Estimates, from a fitted model

For each compound: ML-estimated forbidden gap [eV]; ML-estimated heat of formation [eV/atom]; ML-estimated highest optical phonon frequency [cm⁻¹]; ML-estimated static relative permittivity
TlPS6, 2.43 -0.30 630 10
Na0.5GePb1.65Sr0.1S4, 2.09 -0.64 420 36
Sr3Si6(NO6)2, 6.29 -3.01 1100 9
Ba2SbInS5, 2.46 -1.40 350 22
KYbHgS3, 2.33 -1.41 320 12
P6_3mc CdSe0.1S0.9, 2.28 -0.77 300 9
KEuNbSe4, 1.43 -1.43 280 11
R-3m Li0.1Na0.9NiO2, 0.63 -1.47 610 12